Approximate values from a learned model for materials that may not exist (not first-principles results).

At the ML-r²SCAN+rVV10 level, amorphous Ge28S33Te39 (remark: a learned potential made the glass) shows a formation energy of -0.10 eV/atom.
At the ML-r²SCAN level, BeCdSi2As4 (space group I-4) (300 K) shows an isotopically pure lattice thermal conductivity of 17.2 W/(m K).
At the ML-r²SCAN level, In8SiGeS8 (space group P1) shows a formation energy of -0.51 eV/atom.
At the ML-r²SCAN+U+rVV10 level, VGe2S4O16 (space group P-1) shows a mean electron effective mass of 2.42 m_e.